I-42d ZnSiAs2(101) on R-3m Bi2Te3(0001), fit 2 by ML-r2SCAN+rVV10 with HSE06 band edges => valence offset (film less substrate) 0.41 eV
trigonal SnS2(0001)/cubic GaAs(111)B interface, lattice match 2 by ML-r2SCAN+rVV10 with HSE06 band edges => valence offset (film less substrate) -1.91 eV
rhombohedral RbTmS2(10-14)/chalcopyrite-type CuPN2(100) interface by ML-r2SCAN+rVV10 with HSE06 band edges (remark: 4f levels left out) => valence offset (film less substrate) -0.31 eV
hexagonal BeO(10-10)/hexagonal LaBr3(10-10) interface by ML-r2SCAN+rVV10 with HSE06 band edges => valence offset (film less substrate) -0.57 eV
trigonal ThCu2P2(0001)/cubic Ge(110) interface by ML-r2SCAN+rVV10 with HSE06 band edges => valence offset (film less substrate) -0.26 eV
monoclinic LuNbO4(110)/cubic CeO2(111) interface by ML-r2SCAN+rVV10 with HSE06 band edges => valence offset (film less substrate) 0.35 eV
F-43m CdSe(110) on Fm-3m BaS(100) by ML-r2SCAN+rVV10 with HSE06 band edges => valence offset (film less substrate) 0.53 eV
hexagonal CdS(0001)A/orthorhombic KAuO2(011) interface by ML-r2SCAN+rVV10 with HSE06 band edges => valence offset (film less substrate) 0.50 eV
cubic SrS(100)/cubic C(110) interface by ML-r2SCAN+rVV10 with HSE06 band edges => valence offset (film less substrate) 0.22 eV
rhombohedral MoS2(0001)/zircon-type HfSiO4(100) interface by ML-r2SCAN+rVV10 with HSE06 band edges => valence offset (film less substrate) 3.41 eV
cubic CaO(100)/hexagonal ZnO(0001)B interface, lattice match 2 by ML-r2SCAN+rVV10 with HSE06 band edges => valence offset (film less substrate) 0.08 eV
R-3m RbTmO2(0001) on F-43m GaSb(110) by ML-r2SCAN+rVV10 with HSE06 band edges (remark: 4f levels left out) => valence offset (film less substrate) -0.21 eV
tetragonal NiF2(110)/tetragonal CuInSe2(101) interface by ML-r2SCAN+rVV10 with HSE06 band edges => valence offset (film less substrate) -3.08 eV
Pnma YF3(101) on Ia-3 Sc2O3(100) by ML-r2SCAN+rVV10 with HSE06 band edges => valence offset (film less substrate) -3.36 eV
orthorhombic Zn2SnO4(100) [spinel (110)]/tetragonal BaTiO3(100) interface by ML-r2SCAN+rVV10 with HSE06 band edges => valence offset (film less substrate) -0.08 eV
monoclinic Al2O3(100)/rhombohedral Bi2Te3(0001) interface by ML-r2SCAN+rVV10 with HSE06 band edges => valence offset (film less substrate) -2.50 eV